Task: estimate the ML-HSE06 hybrid DFT result for tetragonal Cu2Pr5Fe in No. 139 (remark: 4f levels left out).
Answer: predicted band gap 0.00 eV